Surrogate-model predictions

monoclinic ZrO2 (P21/c), In on Zr's site next to Si on Zr's site; ML-HSE; binding energy (positive if they attract) (In_Zr(0) + Si_Zr(+1) → In_Zr–Si_Zr(+1)) 0.59 eV
o-hafnium(IV) oxide (Pca2<sub>1</sub>, #29), nearest-neighbor As<sub>O</sub>–La<sub>Hf</sub> pair; ML-predicted HSE; binding energy (positive if they attract) (between neutral defects) 2.38 eV
h-boron nitride, nearest-neighbor Cd<sub>B</sub>–Hf<sub>B</sub> pair; ML-estimated HSE; binding energy (positive if they attract) (between neutral defects) 3.71 eV
wurtzite zinc monoxide, nearest-neighbor Cl<sub>O</sub>–Sr<sub>Zn</sub> pair; ML-estimated HSE; binding energy (positive if they attract) (Fermi level at mid-gap) -0.06 eV
diamond cubic elemental silicon, nearest-neighbor Pt<sub>Si</sub>–Cr<sub>i</sub> pair; surrogate HSE (remark: shallow levels aren't counted); transition level above valence band (+1/0) 0.36 eV
SiC (carborundum) (P6<sub>3</sub>mc, #186), Si-vacancy-assisted migration of Si-site Cd, 4H, charge state 0; estimated HSE; migration barrier 5.12 eV
ZnSe (zinc monoselenide) (F-43m, #216), interstitial Ga diffusion, zinc-blende, charge state +1; ML-predicted HSE; migration barrier 0.93 eV
α-quartz GeO2 (P3121), C on Ge's site next to C on O's site; ML-HSE (remark: shallow levels aren't counted); transition level above valence band (+2/+1) 2.58 eV